Machine-learning estimates for real and hypothetical materials (not first-principles results):

Calculations on K$_2$WO$_4$ (C2/m) with ML-HSE06 yield an electronic part of the relative permittivity (ε$_{el}$) of 2.51. Calculations on 4H-SiC covered by amorphous Ta$_{0.7}$P$_{0.3}$O$_{2.5}$ with ML-r2SCAN with hybrid band edges (remark: a learned potential made the glass; this method failed a lab check) yield a ΔE$_c$ (barrier for electrons) of 0.94 eV. Calculations on the (0 0 1) facet of FrMnFeF$_6$ (Imma) (from the bulk band edges) with ML-r2SCAN+U yield an ionisation energy of 5.08 eV. With ML-r2SCAN+U, we obtain for the (1 0 0) facet of MgFeSnO$_4$ (Imma) (from the bulk band edges) an ionisation energy of 4.68 eV. With ML-r²SCAN, we obtain for a CoLa/amorphous HfSiO$_4$ stack (remark: a learned potential made the glass; this method failed a lab check) a Φ$_m$,eff of 3.65 eV. With ML-r2SCAN+rVV10 with HSE06 band edges, we obtain for trigonal CaMg$_2$N$_2$(0001) covered by rhombohedral NaHoS$_2$(10-14) (remark: 4f levels left out) a valence band offset E$_v$(NaHoS$_2$) − E$_v$(CaMg$_2$N$_2$) of -1.19 eV. With an ML model of a learned potential, we obtain for a-Si$_{0.58}$Ta$_{0.31}$Sc$_{0.11}$O$_{1.38}$N$_{0.48}$ a mass density ρ$_m$ of 4.40 g cm⁻³. Calculations on a-Zr$_{0.53}$Si$_{0.47}$O$_{0.8}$N$_{0.8}$ with ML-r2SCAN+rVV10 (remark: a learned potential made the glass) yield an elastic modulus of 145 GPa. With an ML model of the study of adsorption in HSE06+D4 (starting from r2SCAN's structures), we obtain for the (1 0 2) facet of TlZn$_3$AsPd$_6$Pt$_8$ (P4mm) an energy of adsorption of H$_2$O from the D4-corrected HSE06 hybrid functional of -0.69 eV. Calculations on amorphous C59Si21H11B9 at 1.778 g/cm³ with ML-r2SCAN+rVV10 (remark: a learned potential made the glass) yield an elastic modulus of 115 GPa. Calculations on Cs$_3$PbZn$_2$F$_9$ (P-3m1) with ML-r²SCAN yield a hole effective mass m$_h$* of 1.35 m0. With ML-r2SCAN+rVV10, we obtain for a-Al$_{0.45}$Zn$_{0.28}$Zr$_{0.27}$O$_{0.89}$N$_{0.4}$ (remark: a learned potential made the glass) an elastic modulus of 137 GPa. With ML-r2SCAN with HSE06 band edges, we obtain for Ba-site K (KBa) in Ba$_2$LaAg$_5$S$_6$ (C2/m) (in the growth regime where the defect forms most readily) (remark: further charges may be stable) a midgap formation energy of -0.34 eV. With ML-r²SCAN, we obtain for CaNiO2 (R-3m) (remark: without LO-TO splitting) a highest-frequency Γ mode without LO–TO splitting of 510 cm⁻¹. With ML-HSE06, we obtain for BaSrV$_2$O$_6$ (P6$_3$/mmc) a formation energy from the elements of -2.82 eV per atom. Calculations on a-B$_2$O$_3$-ZnO-HfO$_2$ (molar ratio 24.2:44.7:31.1) with ML-r2SCAN with HSE06's shift (remark: a learned potential made the glass; this method failed a lab check) yield an estimated Tauc band gap of 5.03 eV. Calculations on CaV$_4$O$_4$(PO$_4$)$_4$ (P-1) with ML-r2SCAN+U yield an effective mass of electrons of 4.7 m0. With ML-r2SCAN+rVV10, we obtain for amorphous Si35Al34Ti31 oxynitride with 16% N (remark: a learned potential made the glass) an elastic modulus of 123 GPa. With ML-r2SCAN+rVV10, we obtain for the Ta(111)/monolayer HfS$_2$ junction a W$_{ad}$ (unrelaxed) of 2.43 J/m2. With ML-r²SCAN, we obtain for Sr29Ac2O32 (P-1) a formation energy from the elements of -2.99 eV per atom. With ML-r2SCAN+rVV10, we obtain for a-Al$_2$O$_3$-TiO$_2$-ZrO$_2$-SrO (molar ratio 47.1:26.5:17.6:8.8) (remark: a learned potential made the glass) an elastic modulus of 136 GPa. Calculations on C$_4$H$_{10}$N$_2$O$_2$ (Pnma) with ML-HSE06 yield an estimated energy gap of 6.28 eV. Calculations on LuLaSe$_3$ (P1) with ML-DD-RSH-CAM with spin-orbit coupling yield an estimated energy gap of 1.92 eV. With ML-r2SCAN+rVV10, we obtain for ZrCuRbTe3 (P21/m, #11) a r2SCAN-BTE orientationally averaged lattice thermal conductivity at 300 K in the isotopically pure limit of 1.13 W/m·K. With ML-r2SCAN+rVV10 with HSE06 band edges, we obtain for the rhombohedral NiS(02-21)/orthorhombic CoAsS(010) interface (remark: this method failed a lab check) a φ$_{Bn}$ of 0.86 eV. With ML-r2SCAN+rVV10, we obtain for CsCuTe (C2/m) an effective mass of electrons of 0.38 m0. With ML-r²SCAN, we obtain for the (1 0 2) facet of Mg$_5$Be$_3$S$_8$ (P-4) a surface energy per unit area of 0.63 J/m2. With ML-r²SCAN, we obtain for the (1 0 -2) facet of TaSb$_3$O$_8$ (Pc) a surface energy per unit area of 0.82 J/m2. Calculations on Pnma NaMgF3(010) on I4/mmm Ca4P2O(101) with ML-r2SCAN+rVV10 with HSE06 band edges yield a valence band offset E$_v$(NaMgF$_3$) − E$_v$(Ca$_4$P$_2$O) of -6.18 eV. With ML-r2SCAN with HSE06 band edges, we obtain for a HfIr$_3$/Si(111) Schottky contact, with segregated Sb (remark: this method failed a lab check) a φ$_{Bn}$ of 0.49 eV. With ML-r²SCAN, we obtain for C$_{10}$H$_8$Cl$_3$N$_3$OS (P-1) (temperature: 300) a r2SCAN-BTE orientationally averaged lattice thermal conductivity at 300 K in the isotopically pure limit of 1.32 W/m·K. Calculations on Sr2Mg3TiNiO8 (P212121) with ML-r2SCAN+U (remark: without LO-TO splitting) yield a highest-frequency Γ mode without LO–TO splitting of 742 cm⁻¹.